{"formula": "Ba₃Y₆O₁₁F₂", "sg": "P2₁, No. 4", "case": "neutral Ba vacancy (V_Ba), Ba-rich", "xc": "ML-r2SCAN", "ΔM_net [μ_B]": 0.61}
{"formula": "Y₂MnGa", "sg": "Fm-3m, No. 225", "case": "neutral Y vacancy (V_Y), Y-rich", "xc": "ML-r2SCAN", "ΔM_net [μ_B]": 0.20}
{"formula": "Mn₄GaGeN₂", "sg": "P-6m2, No. 187", "case": "neutral Mn vacancy (V_Mn), Mn-rich", "xc": "ML-r2SCAN", "ΔM_net [μ_B]": 3.55}
{"formula": "Co₂BeAl", "sg": "Fm-3m, No. 225", "case": "neutral Al vacancy (V_Al), Al-rich", "xc": "ML-r2SCAN", "ΔM_net [μ_B]": 0.07}
{"formula": "Sc₅Ir₃", "sg": "P6₃/mcm, No. 193", "case": "neutral Sc vacancy (V_Sc), Sc-rich", "xc": "ML-r2SCAN", "ΔM_net [μ_B]": 0.01}
{"formula": "Nd₂LuPO₆", "sg": "C2/m, No. 12", "case": "neutral O vacancy (V_O), O-rich", "xc": "ML-r2SCAN+U", "remark": "4f moments left out", "ΔM_net [μ_B]": 0.00}
{"formula": "IrGe₂", "sg": "Cmce, No. 64", "case": "neutral Ir vacancy (V_Ir), Ir-rich", "xc": "ML-r2SCAN", "ΔM_net [μ_B]": 0.00}
{"formula": "SrVO₃", "sg": "Cmcm, No. 63", "case": "neutral vanadium vacancy (Vac_V), V-rich", "xc": "ML-r2SCAN+U", "ΔM_net [μ_B]": 1.05}
{"formula": "La₃Cu₃Bi₄", "sg": "I-43d, No. 220", "case": "neutral Bi vacancy (V_Bi), Bi-rich", "xc": "ML-r2SCAN+rVV10", "ΔM_net [μ_B]": 0.92}
{"formula": "Cs₃PO₄", "sg": "Pnma, No. 62", "case": "neutral O vacancy (V_O), O-rich", "xc": "ML-r2SCAN", "ΔM_net [μ_B]": 0.00}
{"formula": "Ca₆Ga₅Al", "sg": "Cmmm, No. 65", "case": "neutral Ga vacancy (V_Ga), Ga-rich", "xc": "ML-r2SCAN", "ΔM_net [μ_B]": 0.01}
{"formula": "V₃Mg₇Ru", "sg": "P6₃/mmc, No. 194", "case": "neutral Ru vacancy (Vac_Ru), Ru-rich", "xc": "ML-r2SCAN", "ΔM_net [μ_B]": 0.25}
{"formula": "Pr5Sn2Si", "sg": "Pbam", "case": "neutral Pr vacancy, Pr-rich", "xc": "ML-r2SCAN", "remark": "4f moments left out", "ΔM_net [μ_B]": -2.84}
{"formula": "CaSn(BO₃)₂", "sg": "R-3, No. 148", "case": "neutral Ca vacancy (V_Ca), Ca-rich", "xc": "ML-r2SCAN", "ΔM_net [μ_B]": 2.08}
{"formula": "ordered CoTe₀.₇₅Se₀.₂₅", "sg": "P-43m, No. 215", "case": "neutral Se vacancy (V_Se), Se-rich", "xc": "ML-r2SCAN+rVV10", "ΔM_net [μ_B]": 0.04}
{"formula": "HfPt₂B", "sg": "P6₂22, No. 180", "case": "neutral Pt vacancy (V_Pt), Pt-rich", "xc": "ML-r2SCAN", "ΔM_net [μ_B]": 0.00}
{"formula": "Pa₂O", "sg": "P-3m1, No. 164", "case": "neutral O vacancy (V_O), O-rich", "xc": "ML-r2SCAN", "ΔM_net [μ_B]": 0.00}
{"formula": "LaPdIn", "sg": "Pnma, No. 62", "case": "neutral Pd vacancy (V_Pd), Pd-rich", "xc": "ML-r2SCAN", "ΔM_net [μ_B]": 0.00}
{"formula": "AgAl2Te4", "sg": "P-42m", "case": "neutral Ag vacancy, Ag-rich", "xc": "ML-r2SCAN", "ΔM_net [μ_B]": 0.01}
{"formula": "IrCuBe2", "sg": "Fm-3m", "case": "neutral Cu vacancy, Cu-rich", "xc": "ML-r2SCAN", "ΔM_net [μ_B]": 0.00}
{"formula": "Cu₁₁V₆O₂₆", "sg": "P-1, No. 2", "case": "neutral O vacancy (Vac_O), O-rich", "xc": "ML-r2SCAN", "ΔM_net [μ_B]": 0.84}
{"formula": "WTeO₆", "sg": "P-3m1, No. 164", "case": "neutral O vacancy (V_O), O-rich", "xc": "ML-r2SCAN", "ΔM_net [μ_B]": 0.00}
{"formula": "Ni₂FeAsO₆", "sg": "R32, No. 155", "case": "neutral Fe vacancy (V_Fe), Fe-rich", "xc": "ML-r2SCAN", "ΔM_net [μ_B]": 3.82}
{"formula": "SrMnPF", "sg": "P4/nmm, No. 129", "case": "neutral Sr vacancy (V_Sr), Sr-rich", "xc": "ML-r2SCAN", "ΔM_net [μ_B]": -0.02}